Machine-learning estimates, not calculations

I4/mcm Co$_2$B(101) deposited on R$\bar{3}$m RbYS$_2$(0001)
functional: estimated r²SCAN+rVV10
remark: this method failed a lab check: work of separation
ideal work of separation: 0.34 J/m2